Surrogate-model predictions

{"formula": "zirconium(0001) covered by lanthanum monoselenide (100)", "xc": "ML-predicted r2SCAN+rVV10", "work of separation [J/m^2]": 1.78}
{"formula": "calcium hydride bromide (001) covered by tantalum carbide (100)", "xc": "ML-predicted r2SCAN+rVV10", "remark": "this method failed a lab check: work of separation", "work of separation [J/m^2]": 0.39}
{"formula": "zinc selenide (100) covered by aluminum phosphide (110)", "xc": "ML-predicted r2SCAN+rVV10", "work of separation [J/m^2]": 1.06}
{"formula": "NaRhO2(10-14) covered by strontium hydride chloride (001)", "xc": "ML-predicted r2SCAN+rVV10", "work of separation [J/m^2]": 0.32}
{"formula": "palladium thiophosphate (0001) covered by zinc(0001)", "xc": "ML-predicted r2SCAN+rVV10", "remark": "this method failed a lab check: work of separation", "work of separation [J/m^2]": 0.18}
{"formula": "Cmce Ga(100) on P-31m Li2ZrF6(10-10)", "xc": "ML-predicted r2SCAN+rVV10", "remark": "this method failed a lab check: work of separation", "work of separation [J/m^2]": 0.27}
{"formula": "ScPd3(111) covered by ScPt3(100)", "xc": "ML-predicted r2SCAN+rVV10", "work of separation [J/m^2]": 3.51}
{"formula": "rubidium calcium fluoride (100) covered by niobium(110)", "xc": "ML-predicted r2SCAN+rVV10", "remark": "this method failed a lab check: work of separation", "work of separation [J/m^2]": 0.7}
{"formula": "copper diselenide (010) covered by BaAg2(011)", "xc": "ML-predicted r2SCAN+rVV10", "work of separation [J/m^2]": 1.48}
{"formula": "SrAg5(0001) covered by HfIr3(111)", "xc": "ML-predicted r2SCAN+rVV10", "work of separation [J/m^2]": 3.04}
{"formula": "Pt3Ge2(100) covered by pentamolybdenum trisilicide (110)", "xc": "ML-predicted r2SCAN+rVV10", "work of separation [J/m^2]": 4.02}
{"formula": "ScPt3(100) covered by osmium(0001)", "xc": "ML-predicted r2SCAN+rVV10", "work of separation [J/m^2]": 4.61}
{"formula": "vanadium aluminum carbide (0001) covered by lead(111)", "xc": "ML-predicted r2SCAN+rVV10", "work of separation [J/m^2]": 2.78}
{"formula": "RuGe(100) covered by titanium(10-10)", "xc": "ML-predicted r2SCAN+rVV10", "remark": "this method failed a lab check: work of separation", "work of separation [J/m^2]": 5}
{"formula": "yttrium scandate (100) covered by MgO2H2(0001)", "xc": "ML-predicted r2SCAN+rVV10", "work of separation [J/m^2]": 0.79}
{"formula": "ThRh3(100) covered by iron(110)", "xc": "ML-predicted r2SCAN+rVV10", "work of separation [J/m^2]": 4.73}
{"formula": "pentatitanium trisilicide (0001) covered by Ba3SnO(111)", "xc": "ML-predicted r2SCAN+rVV10", "work of separation [J/m^2]": 2.25}
{"formula": "thallium bromide (110) covered by NbRuSb(110)", "xc": "ML-predicted r2SCAN+rVV10", "work of separation [J/m^2]": 1.06}
{"formula": "InGaO3(0001) covered by Pd3Sn(100)", "xc": "ML-predicted r2SCAN+rVV10", "remark": "this method failed a lab check: work of separation", "work of separation [J/m^2]": 1.22}
{"formula": "AgLaOS(001) covered by calcium sulfide (100)", "xc": "ML-predicted r2SCAN+rVV10", "work of separation [J/m^2]": 1.24}
{"formula": "LiRhO2(10-14) covered by scandium antimonide (100)", "xc": "ML-predicted r2SCAN+rVV10", "remark": "this method failed a lab check: work of separation", "work of separation [J/m^2]": 1.72}
{"formula": "argon(100) covered by AlInN2(010) [wurtzite (10-10)]", "xc": "ML-predicted r2SCAN+rVV10", "work of separation [J/m^2]": 0.17}
{"formula": "hexagonal zinc sulfide (10-10) covered by niobium ditelluride (20-1)", "xc": "ML-predicted r2SCAN+rVV10", "remark": "this method failed a lab check: work of separation", "work of separation [J/m^2]": 0.36}
{"formula": "P21/c LaTaO4(100) on Pnma LaRhO3(001)", "xc": "ML-predicted r2SCAN+rVV10", "work of separation [J/m^2]": 1.57}